Si0.71Mg0.21Nb0.08O1.83 glass
functional: ML-DFT-HSE06
remark: a learned potential made the glass
estimated Eg (with band tails): 4.74 eV

SnIn2O5 in No. 62
functional: ML-DFT-r2SCAN
rigidity modulus: 65 GPa

SiO2 with an AlBe metal gate
functional: ML-DFT-r2SCAN
remark: a learned potential made the glass; this method failed a lab check
eWF: 3.84 eV

YLaH2Br4 in No. 187
functional: ML-r2SCAN+rVV10
me*: 5.9 m₀

Hg2MgAu2S5 in No. 21, (110) face
functional: ML-DFT-r2SCAN
valence band maximum below the vacuum level: 5.78 eV

NiO (100) (Fm-3m) covered by NdCd (100) (Pm-3m)
functional: ML-r2SCAN+rVV10 with HSE06 band edges
remark: this method failed a lab check; 4f levels left out
n-type Schottky barrier: 2.38 eV

RhTmB4 in No. 55
functional: ML-DFT-r2SCAN
enthalpy of formation: -0.70 eV atom⁻¹

Li2InBSe7 in P21, (100) surface
functional: ML-DFT-r2SCAN
valence band maximum below the vacuum level: 5.50 eV